{"compound": "Ti2NbPd8", "space_group": "C2/m", "method": "ML-r2SCAN", "interband contribution to ε2 at 0.5 eV": 64}
{"compound": "LuNiSi", "space_group": "Pnma", "method": "ML-r2SCAN", "interband contribution to ε2 at 0.5 eV": 32}
{"compound": "La4Y2Se7", "space_group": "I-43d", "method": "ML-r2SCAN+rVV10", "interband contribution to ε2 at 0.5 eV": 35}
{"compound": "Si5Ge3B", "space_group": "P63/mcm", "method": "ML-r2SCAN", "interband contribution to ε2 at 0.5 eV": 12}
{"compound": "LaGd3Pb2O6", "space_group": "Pm", "method": "ML-r2SCAN", "interband contribution to ε2 at 0.5 eV": 6}
{"compound": "CaGa2Au2", "space_group": "I4/mmm", "method": "ML-r2SCAN", "interband contribution to ε2 at 0.5 eV": 47}
{"compound": "Sr2La4As3O2", "space_group": "I4/mmm", "method": "ML-r2SCAN+rVV10", "interband contribution to ε2 at 0.5 eV": 17}
{"compound": "MgPd4AuB", "space_group": "P4/mmm", "method": "ML-r2SCAN", "interband contribution to ε2 at 0.5 eV": 34}
{"compound": "Ca3Ir3In", "space_group": "Cmcm", "method": "ML-r2SCAN", "interband contribution to ε2 at 0.5 eV": 41}
{"compound": "BaNi5As3", "space_group": "Cmcm", "method": "ML-r2SCAN", "interband contribution to ε2 at 0.5 eV": 58}
{"compound": "SrCo3Si2", "space_group": "P6_3/mmc", "method": "ML-r2SCAN", "interband contribution to ε2 at 0.5 eV": 43}
{"compound": "Zr2BiPt5", "space_group": "Pbam", "method": "ML-r2SCAN", "interband contribution to ε2 at 0.5 eV": 35}